# Properties predicted by machine learning for real and hypothetical materials

Task: estimate the ML-r2SCAN with HSE06 band edges result for interstitial H (H(i)) in CaTiGeO5 (space group C2/c) (at the defect's most favorable μ limit) (remark: further charges may be stable).
Answer: defect formation energy at mid-gap -0.2 eV

Q: What does ML-HSE06 with spin–orbit coupling give for the In0.1875Al0.5Ga0.3125As0.4375Sb0.5625/In0.875Ga0.125As0.6875P0.3125 heterojunction, coherently strained to (001)-oriented In0.625Al0.375As (remark: this method failed a lab check)?
A: The Ev(In0.1875Al0.5Ga0.3125As0.4375Sb0.5625) - Ev(In0.875Ga0.125As0.6875P0.3125) is 0.4 eV.